A fitted model's guesses (not first-principles results).

ML-r2SCAN and r2SCAN+rVV10 run on potassium manganese chloride KMnCl₃ [Pba2, orthorhombic] finished: static dielectric constant = 7.4
ML-DFT (r2SCAN) run on YAsO₄ [I4₁/a, tetragonal] finished: static dielectric constant = 12.1